ML-HSE06 + SOC predicts that Si0.75Ge0.15625Sn0.09375/Si0.09375Ge0.90625 on GaP(001) (remark: this method failed a lab check) has a valence band step from Si0.09375Ge0.90625 to Si0.75Ge0.15625Sn0.09375 of -0.43 eV.
ML-HSE06 + SOC gives AlAsSb (43.75% Sb)/Cd0.125Mg0.875S0.9375Se0.0625 on a (110) Si0.5Ge0.5 substrate (remark: this method failed a lab check) a valence band step from Cd0.125Mg0.875S0.9375Se0.0625 to AlAs0.5625Sb0.4375 of 2.54 eV.
ML-HSE06 + SOC predicts that In0.75Al0.25As0.1875P0.8125/Cd0.375Mg0.625S0.0625Se0.9375 on a (001) In0.6875Al0.3125As substrate (remark: this method failed a lab check) has a valence band step from Cd0.375Mg0.625S0.0625Se0.9375 to In0.75Al0.25As0.1875P0.8125 of 1.00 eV.
ML-HSE06 + SOC predicts that Hg0.625Zn0.0625Mg0.3125S/In0.375Al0.5Ga0.125P on a (001) In0.25Ga0.75As substrate (remark: this method failed a lab check) has a valence band step from In0.375Al0.5Ga0.125P to Hg0.625Zn0.0625Mg0.3125S of -0.50 eV.